* Si7Ge2H48S18 (R3): ML-r²SCAN+rVV10 conduction-band effective mass along c 2.1 mₑ
* RbTl2Br3 (I4/mmm): ML-r²SCAN+rVV10 conduction-band effective mass along c 2.2 mₑ
* InAlWO6 (P-31c): ML-DFT (r2SCAN) conduction-band effective mass along c 1.5 mₑ
* Ba4Ca3F14 (P-62m): ML-DFT (r2SCAN) conduction-band effective mass along c 0.6 mₑ
* Na4Mn5In6Br20 (P21): ML-r²SCAN+U+rVV10 conduction-band effective mass along c 3 mₑ
* Hg(NO3)F (P-62m): ML-DFT (r2SCAN) conduction-band effective mass along c 0.7 mₑ
* PbCrSn2F8 (Pmmm): ML-r²SCAN+U conduction-band effective mass along c 1.1 mₑ
* CsICl4 (P1): ML-r²SCAN+rVV10 conduction-band effective mass along c 1.6 mₑ